Estimates for ideal, clean interfaces

## monoclinic ZrS₃(001) with a cubic TiC(100) overlayer
surrogate r2SCAN+rVV10 results
remark: this method failed a lab check: work of separation
ideal work of separation: 0.41 J/m²